Estimates from a network trained on simulations for possibly hypothetical materials:

Crystal	Symmetry	Theory	Remark	Result
TiCu2B	P4mm	ML-r²SCAN	-	bulk modulus 174 GPa
amorphous Al43Si31Zr18Sr8 oxide	-	ML-r²SCAN with HSE06's shift	a learned potential made the glass; this method failed a lab check	predicted Tauc gap 5.75 eV